Machine-learning estimates, not calculations

With estimated DFT-HSE06, we obtain for the nitrogen–niobium complex (N<sub>i</sub>–Nb<sub>Si</sub>) in alpha-quartz SiO<sub>2</sub> an association energy (energy cost of separating the pair) for (Nb<sub>Si</sub>-N<sub>i</sub>)<sup>+2</sup> from Nb<sub>Si</sub><sup>+1</sup> + N<sub>i</sub><sup>+1</sup> of -0.86 eV.

With surrogate DFT-HSE06, we obtain for Mg on La's site next to Zr on La's site in hexagonal La2O3 (P-3m1) an association energy (energy cost of separating the pair) for neutral pair from neutral constituents of 4.38 eV.

With estimated DFT-HSE06, we obtain for P on As's site next to interstitial H in zinc-blende GaAs (F-43m) (remark: shallow levels aren't counted) a (-1/+1) transition level above the valence band of 0.93 eV.

With ML-estimated DFT-HSE06, we obtain for the cobalt–lanthanum complex (Co<sub>i</sub>–La<sub>Hf</sub>) in ordered Hf<sub>0.5</sub>Zr<sub>0.5</sub>O<sub>2</sub> (No. 7) (an ordered alloy) an association energy (energy cost of separating the pair) for neutral pair from neutral constituents of 3.88 eV.